Estimates, from a fitted model

ML-estimated static dielectric constant
Cs$_{3}$Ti$_{3}$Al$_{3}$Zn$_{2}$O$_{14}$ | 10
CrLuO6W | 19
BiPtPO$_{6}$ | 16
Ca$_{4}$Y$_{0.9}$Yb$_{0.1}$B$_{3}$O$_{10}$ | 10
CsCoH$_{3}$ | 9
Ca4AuB3O10 [Cm] | 10
ZrZn$_{3}$B$_{2}$O$_{8}$ | 12
CuPdF$_{4}$ | 5.4
KBeSb$_{3}$O$_{9}$ | 10
NdV$_{2}$BiS$_{8}$ | 24
Cs$_{2}$Dy$_{2}$Ti$_{2}$Br$_{2}$O$_{13}$ | 15
BaCe$_{2}$PdO$_{5}$ [P4/mbm, #127] | 26
CuZr2O6 | 21
Sr$_{2}$BeTi$_{2}$O$_{7}$ | 70
NaTaWO6 | 32
GdMnN$_{3}$ | 23